Machine-learning estimates, not calculations

Ge, Na_Ge–V_Ge pair with charge -2, diamond-cubic | surrogate HSE06 | migration barrier 1.95 eV
SiC (F-43m), Ti atom at an interstitial site, q = +2, 3C | ML-estimated HSE06 | hopping barrier for long-range diffusion 2.58 eV
silicon, interstitial Li next to interstitial Na | surrogate HSE06 | charge-conserving binding energy for Li_i(+1) + Na_i(+1) → Li_i–Na_i(+2) -0.33 eV
α-quartz SiO2, Nb_Si-O_i pair | ML-HSE06 | complex binding energy for total charge +2 -0.54 eV
monoclinic hafnium(IV) oxide (P2$_1$/c, No. 14), O monovacancy neighboring a vanadium interstitial | estimated hybrid DFT (HSE06) | E$_{bind}$ (energy cost of separating the pair) for V$_{O}^{0}$ + vanadium$_{i}^{-1}$ → (V$_{O}$-vanadium$_{i}$)$^{-1}$ 1.47 eV
zinc-blende GaP (F-43m), Ni interstitial beside a C_Ga substitution | ML-predicted HSE06 | neutral complex dissociation energy 0.75 eV
InGaZnO4 (P2/m), Cd_Ga substitutional defect immediately neighbouring a single H interstitial, an ordered alloy | ML-predicted HSE06 (remark: shallow levels aren't counted) | +1/0 level, VBM-referenced 0.24 eV
GaSb-I, V_Ga-Fe_i complex | estimated HSE06 | complex binding energy, v_Ga(-1) + Fe_i(+1) → v_Ga–Fe_i(0) 0.86 eV